Estimated by a model fitted to DFT

estimated HSE06 gives F on O's site next to La on Si's site in Si2N2O in Cmc21 a binding energy of the complex for E$_F$ at the VBM (positive if bound) of 0.77 eV.
ML-predicted HSE06 predicts that a defect pair of interstitial Cl and interstitial Cl ($\mathrm{Cl_{i}}$–$\mathrm{Cl_{i}}$) in wurtzite ZnO has a binding energy of the complex for E$_F$ at the CBM (positive if bound) of -0.09 eV.
estimated HSE06 predicts that a defect pair of substitutional Si on the Ga site and interstitial Ni ($\mathrm{Si_{Ga}}$–$\mathrm{Ni_{i}}$) in wurtzite GaN has a binding energy of the complex for neutral defects (positive if bound) of 0.05 eV.
ML-predicted HSE06 predicts that C on Si's site next to O on Ge's site in zinc-blende SiGe in F-43m (an ordered alloy) has a binding energy of the complex for $\mathrm{C_{Si}}^{×}$ + $\mathrm{O_{Ge}}^{×}$ -> ($\mathrm{C_{Si}}$-$\mathrm{O_{Ge}}$)$^{×}$ (positive if bound) of 0.86 eV.
estimated HSE06 predicts that a defect pair of substitutional Y on the Si site and substitutional Zr on the Si site ($\mathrm{Y_{Si}}$–$\mathrm{Zr_{Si}}$) in α-quartz SiO$_2$ in P3$_2$21, No. 154 has a binding energy of the complex for neutral defects (positive if bound) of 0.42 eV.
ML-HSE06 gives a defect pair of substitutional I on the As site and interstitial H ($\mathrm{I_{As}}$–$\mathrm{H_{i}}$) in c-BAs a binding energy of the complex for neutral defects (positive if bound) of 1.71 eV.
surrogate HSE06 gives a defect pair of substitutional Al on the B site and interstitial Mn ($\mathrm{Al_{B}}$–$\mathrm{Mn_{i}}$) in hexagonal BN a binding energy of the complex for E$_F$ at midgap (positive if bound) of 0.93 eV.
ML-HSE06 gives a defect pair of substitutional Be on the Si site and substitutional Ti on the Si site ($\mathrm{Be_{Si}}$–$\mathrm{Ti_{Si}}$) in β-Si$_3$N$_4$ a binding energy of the complex for E$_F$ at the VBM (positive if bound) of 0.4 eV.
surrogate HSE06 predicts that a defect pair of a substitutional Cl atom and a C interstitial ($\mathrm{Cl_{C}}$–$\mathrm{C_{i}}$) in diamond (C) has a binding energy of the complex for E$_F$ at the VBM (positive if bound) of 1.4 eV.
ML-HSE06 predicts that a defect pair of substitutional Y on the Al site and interstitial K ($\mathrm{Y_{Al}}$–$\mathrm{K_{i}}$) in alpha-Al$_2$O$_3$ has a binding energy of the complex for E$_F$ at the VBM (positive if bound) of -0.24 eV.
ML-HSE06 predicts that a defect pair of substitutional Ge on the Zr site and substitutional Sr on the Hf site ($\mathrm{Ge_{Zr}}$–$\mathrm{Sr_{Hf}}$) in ordered Hf$_{0.5}$Zr$_{0.5}$O$_2$ in Pc, No. 7 (chemically ordered alloy) has a binding energy of the complex for $\mathrm{Ge_{Zr}}^{•}$ + $\mathrm{Sr_{Hf}}^{×}$ -> ($\mathrm{Ge_{Zr}}$-$\mathrm{Sr_{Hf}}$)$^{•}$ (positive if bound) of 0.91 eV.
estimated HSE06 predicts that a defect pair of substitutional In on the Hf site and a Hf vacancy defect ($\mathrm{In_{Hf}}$–$\mathrm{Vac_{Hf}}$) in monoclinic HfO$_2$ has a binding energy of the complex for $\mathrm{In_{Hf}}$′ + $\mathrm{Vac_{Hf}}$′′ -> ($\mathrm{In_{Hf}}$-$\mathrm{Vac_{Hf}}$)′′′ (positive if bound) of 0.08 eV.